The ML-estimated electrical resistivity of HfZrTaTiC₄, for what it's worth, is 23.0 μΩ·cm.